All results below come from a machine-learned surrogate that estimates what the named method would give; none is a calculation or measurement. Some random noise has been added.

Within the estimated r2SCAN approximation, the relaxed separation energy per unit area for the interface between Pd(001) and polar orthorhombic hafnia-type HfO2(210) containing S at a coverage of 0.94 ML (remark: not checked against measurements) takes the value 0.3 J/m2.
Estimated r2SCAN+rVV10 interfacial work of separation (both surfaces relaxed, impurity retained by the one that binds it more strongly) for Sn(100) on CoSi(110) (FeSi structure) with 6.2 atoms/nm² of B where the two meet (remark: this method has passed no lab check, and failed one on pairs that react): 1.2 J/m2.
Turning to Co(0001) in contact with wolframite-type MgWO4(010) across an interface containing F at 1/4 monolayer coverage (remark: this method failed a lab check: a work of adhesion's change between two substrates), the estimated r2SCAN+rVV10 relaxed interfacial work of separation amounts to about 0.8 J/m2.
Here the relaxed adhesion energy (work per area to split the interface, minimized over which surface keeps the impurity) for the Ti(0001)/NbO(110) (niobium monoxide structure) boundary decorated with 8.0e14 O atoms per square centimetre (remark: this method has passed no lab check, and failed one on pairs that react) is given by estimated r2SCAN+rVV10 as 3.00 J/m².
The short answer is that the estimated r2SCAN+rVV10 film-substrate work of separation (including relaxation, with the impurity remaining on the surface where it is more stable) for the Sn(100)/Ni2B(101) (CuAl2 structure) interface with Cl at 8.8 atoms per nm² (remark: this method has passed no lab check, and failed one on pairs that react) is about 1.0 J/m².
For the Bi(0001)/Ti-ended aluminium diboride-type TiB2(0001) boundary decorated with a sheet density of 9.5e14 B atoms per cm² (remark: not checked against measurements), estimated r2SCAN gives the relaxed work of separation (impurity left on the energetically preferred surface) as about 1.4 J/m².
For NiAl(110) bonded to baddeleyite-type HfO2(111) with Cl at 8.9 atoms per nm² in between (remark: not checked against measurements), the relaxed separation work at the estimated r2SCAN level of theory is about 0.1 J/m2.
The estimated r2SCAN+rVV10 prediction for the relaxed work of adhesion of orthorhombic perovskite-type LaScO3(001) covered first with N at a coverage of 2/3 ML and then with Rh(111) (remark: this method failed a lab check: a work of adhesion's change between two substrates) is about 0.8 J/m².
When Pd(111) in contact with tungsten carbide-type MoC(10-10) across an interface containing N at 0.50 monolayer coverage (remark: not checked against measurements) is treated with estimated r2SCAN, the relaxed separation energy per unit area is 2.2 J/m².
